A fitted model's guesses for known or invented materials (not simulated directly)

compound, functional, remark, electron barrier [eV]
monolayer GaS on VSe2, ML-r2SCAN+rVV10 with HSE06 band edges, this method failed a lab check, 1.6
Ti (0001)/GaTe monolayer contact, ML-r2SCAN+rVV10 with HSE06 band edges, this method failed a lab check, 0.7
Au (110)/GaSe monolayer contact, ML-r2SCAN+rVV10 with HSE06 band edges, this method failed a lab check, 0.8
VS2/SnSe2 monolayer contact, ML-r2SCAN+rVV10 with HSE06 band edges, this method failed a lab check, 0.5
Ag (100)/ZrSe2 monolayer contact, ML-r2SCAN+rVV10 with HSE06 band edges, this method failed a lab check, 0.2
monolayer WSi2N4 on CoSi2(111), ML-r2SCAN+rVV10 with HSE06 band edges, this method failed a lab check, 1.9
Ru (11-20)/GeSe monolayer contact, ML-r2SCAN+rVV10 with HSE06 band edges, this method failed a lab check, 0.9
monolayer ZrNCl on Nb(110), ML-r2SCAN+rVV10 with HSE06 band edges, this method failed a lab check, -0.2
Tl (10-10)/GaS monolayer contact, ML-r2SCAN+rVV10 with HSE06 band edges, this method failed a lab check, 0.4
monolayer ZrS2 on ZrSiS, ML-r2SCAN+rVV10 with HSE06 band edges, this method failed a lab check, 0.3
Ni (100)/MoSe2 monolayer contact, ML-r2SCAN+rVV10 with HSE06 band edges, this method failed a lab check, 0.8
V (110)/InSe monolayer contact, ML-r2SCAN+rVV10 with HSE06 band edges, this method failed a lab check, 0.9
Ni (111)/MoSe2 monolayer contact, ML-r2SCAN+rVV10 with HSE06 band edges, this method failed a lab check, 0.8
monolayer WSi2N4 on W(100), ML-r2SCAN+rVV10 with HSE06 band edges, this method failed a lab check, 0.3
Ta2Se/ZrS2 monolayer contact, ML-r2SCAN+rVV10 with HSE06 band edges, this method failed a lab check, 0.3
monolayer SnSe on WSi2(110), ML-r2SCAN+rVV10 with HSE06 band edges, this method failed a lab check, 0.6
ZrN (100)/PbI2 monolayer contact, ML-r2SCAN+rVV10 with HSE06 band edges, this method failed a lab check, 0.5
Re (0001)/HfSe2 monolayer contact, ML-r2SCAN+rVV10 with HSE06 band edges, this method failed a lab check, 0.2
In (001)/SnO monolayer contact, ML-r2SCAN+rVV10 with HSE06 band edges, this method failed a lab check, 1.7
Cu3Au (111)/HfSe2 monolayer contact, ML-r2SCAN+rVV10 with HSE06 band edges, this method failed a lab check, 0.2
Y (0001)/MoS2 monolayer contact, ML-r2SCAN+rVV10 with HSE06 band edges, this method failed a lab check, 0.5
HfSiS/PtSe2 monolayer contact, ML-r2SCAN+rVV10 with HSE06 band edges, this method failed a lab check, 0.8
NbS2/ZrSe3 monolayer contact, ML-r2SCAN+rVV10 with HSE06 band edges, this method failed a lab check, 1.1
PdBi2/MoTe2 monolayer contact, ML-r2SCAN+rVV10 with HSE06 band edges, this method failed a lab check, 0.4
TiS2/ZrNCl monolayer contact, ML-r2SCAN+rVV10 with HSE06 band edges, this method failed a lab check, 1.4
RuO2 (110)/GeS monolayer contact, ML-r2SCAN+rVV10 with HSE06 band edges, this method failed a lab check, 1.5
Ir (110)/ZrS2 monolayer contact, ML-r2SCAN+rVV10 with HSE06 band edges, this method failed a lab check, 0.7
monolayer MoSe2 on ZrSiSe, ML-r2SCAN+rVV10 with HSE06 band edges, this method failed a lab check, 1.2
monolayer PtTe2 on ZrN(100), ML-r2SCAN+rVV10 with HSE06 band edges, this method failed a lab check, 0.6
Cu (111)/ZrS3 monolayer contact, ML-r2SCAN+rVV10 with HSE06 band edges, this method failed a lab check, 0.2
Cr (110)/MoS2 monolayer contact, ML-r2SCAN+rVV10 with HSE06 band edges, this method failed a lab check, 0.8
monolayer antimonene on CoSi2(110), ML-r2SCAN+rVV10 with HSE06 band edges, this method failed a lab check, 0.8